Estimated by a model fitted to DFT

crystal; method; remark; work of separation [J/m²]
HfSi (110)/HfPdSn (110); surrogate r²SCAN+rVV10; this method failed a lab check: work of separation; 2.72
Pm-3m CoAl(110) on I-42d AgInTe2(110); surrogate r²SCAN+rVV10; this method failed a lab check: work of separation; 1.55
SrWO4 (101)/CaWO4 (101); surrogate r²SCAN+rVV10; -; 1.35
BaNbO3 (111)/Ta2C (01-11); surrogate r²SCAN+rVV10; -; 2.57